A fitted model's guesses for known or invented materials (not first-principles results):

crystal  symmetry  functional  result
SrVAsO$_{6}$  #149  ML-r²SCAN  sub-gap reflectivity R 0.127
BaMg$_{2}$Rh$_{2}$N$_{4}$  #8  ML-r2SCAN shifted to the HSE06 gap  index of refraction at 589 nm 3.16
Sr$_{2}$Mg$_{4}$Pd$_{2}$PtRh  #115  ML-r²SCAN  total DOS at the Fermi energy 0.346 per eV per atom
Mg4AgZn2  R-3m  ML-r²SCAN  ρλ product along the best axis 11.2 ×10⁻¹⁶ Ω m²
VPt$_{2}$H$_{7}$  #139  ML-r²SCAN  cohesive energy per atom 3.22 eV per atom
Lu2(TeS3)3  P-1  ML-r²SCAN  lattice vibrational free energy at 50 K 33.2 meV atom⁻¹
CsK$_{3}$ZnO$_{3}$  #9  ML-r²SCAN  V/N 21.2 A^3/atom
Y3BiO6  Fmmm  ML-r²SCAN  net magnetic moment μ 0.000 μB/atom